Rough figures, taken from calculations and perturbed at random.

The approximate r2SCAN meta-GGA prediction for the ΔE (main interface site → interstitial site in bulk In$_{0.5}$Ga$_{0.5}$P) of H_i at the In$_{0.5}$Al$_{0.5}$P/In$_{0.5}$Ga$_{0.5}$P(001) heterointerface (1.55×10¹⁴/cm²) is -0.01 eV.
The approximate r2SCAN meta-GGA prediction for the partition energy in Si$_{0.5}$Ge$_{0.5}$ relative to Si of Mg in place of Ge or Si at the interface of Si0.5Ge0.5 on Si(110) (1.19×10¹⁴ per cm²) (remark: another sort of site lies lower; the alloy is an ordered stand-in) is -0.36 eV.
The short answer is that the approximate HSE06 hybrid DFT relative energy of an interstitial in bulk silicon (main interface site as zero) for an interstitial oxygen impurity at the film-substrate interface of Si$_{0.75}$Ge$_{0.25}$ on Si(001) (1.69×10¹⁴/cm²) (remark: the alloy is an ordered stand-in; a nearly equal site gives another shift) is 0.05 eV.
Our approximate HSE06 hybrid DFT estimate of the association energy for neutral pair from neutral constituents (energy released on pairing) for a manganese–nitrogen defect pair (Mn$_{Ga}$–N$_{i}$) in gallium nitride (GaN) is 1.88 eV.
Within approximate HSE06 hybrid DFT, the association energy for B$_{Ga}^{×}$ + In$_{Ga}^{×}$ ⇌ (B$_{Ga}$–In$_{Ga}$)$^{×}$ (energy released on pairing) for B on Ga's site next to In on Ga's site in zinc-blende GaAs (F-43m) comes to about -0.1 eV.
The entry for Al migration by the vacancy mechanism in Rh (Fm-3m, fcc, on Rh's site, paired with a vacancy of Rh) records the approximate r2SCAN meta-GGA vacancy formation energy (VFE) as 1.91 eV.
The table lists the approximate HSE06 hybrid DFT association energy for neutral pair from neutral constituents (energy released on pairing) for Sn on In's site next to a vacancy of In in zinc-blende InP (F-43m) (remark: Sn_In–v_In(0) can rearrange into a lower defect; Sn_In–v_In can rearrange into a lower defect; v_In(0) can rearrange into a lower defect; the host may rearrange around v_In(0); v_In can rearrange into a lower defect) as about 1.6 eV.
